Machine-learning estimates for materials that may not exist:

Within ML-r2SCAN+rVV10, ML PtTe2 supported on Pd (111) is found to have an unrelaxed work of adhesion of 1.93 J/m².
a-As–Sb (61 at.% As and 39 at.% Sb) was studied in ML-r2SCAN+rVV10 (remark: a learned potential made the glass), where its ρ equals 5.59 g/cm3.
rhombohedral Ba2Ca2Zn3As3F5 (space group No. 166) was studied in ML-HSE, where its predicted energy band gap equals 1.64 eV.
A neutral O vacancy in LiSi3BO8 (space group P1) (O-rich) was studied in ML-r²SCAN, where its E_form equals 5.46 eV.
Within ML-HSE06 + SOC, the In0.5625Al0.25Ga0.1875As/GaAsSb (50% Sb) interface (substrate: InP(001)) (remark: this method failed a lab check) is found to have an Ev(In0.5625Al0.25Ga0.1875As) - Ev(GaAs0.5Sb0.5) of -0.51 eV.
YOF (0001) deposited on Mg2SiO4 (100) was studied in ML-r2SCAN+rVV10 with HSE06 band edges, where its Ev(YOF) - Ev(Mg2SiO4) equals -0.42 eV.
The (20-1) surface of monoclinic SrNbFe2SnIr2 (space group No. 12) was studied in ML-r²SCAN, where its surface energy equals 1.34 J/m².
a-Si-Sr-O-N (cation ratio Si:Sr = 83:17, N/(N+O) = 0.93) was studied in ML-r2SCAN with HSE06's shift (remark: a learned potential made the glass; this method failed a lab check), where its predicted Tauc band gap equals 4.32 eV.
rhombohedral gallium aluminum sulfide (GaAlS3) (space group No. 160) was studied in ML-r2SCAN+rVV10, where its electron effective mass equals 0.44 m_e.
Within ML-RPBE, the (011) surface of Li2TiTe8 (space group Pmma) is found to have a DFT-RPBE adsorption energy E_ads of O of 0.67 eV.
monoclinic GeNb2S6 (space group No. 11) was studied in ML-r2SCAN+rVV10, where its heat of formation equals -0.90 eV atom⁻¹.
a-As–Sb–S (41 at.% As, 7 at.% Sb and 52 at.% S) was studied in ML-r2SCAN+D3 (remark: a learned potential made the glass), where its predicted bandgap without tail states equals 1.90 eV.
a-Ba-Si-Ta-O-N (cation ratio Ba:Si:Ta = 41:37:22, N/(N+O) = 0.05) was studied in ML-r²SCAN (remark: a learned potential made the glass), where its formation energy per atom (ΔEf) equals -3.01 eV atom⁻¹.
amorphous Pb59Ga24Bi11Y6 oxide was studied in ML-r2SCAN+rVV10 (remark: a learned potential made the glass), where its formation energy per atom (E_form) equals -1.59 eV atom⁻¹.
Within ML-r²SCAN, triclinic C12H20N4O12P4 (space group No. 2) (at a temperature of 300 K) is found to have a lattice thermal conductivity without isotope scattering of 1.99 W/(m K).
Within ML-r2SCAN+rVV10, triclinic strontium selenide (Sr2Se3) (space group No. 2) is found to have a hole eff. mass of 1.41 m_e.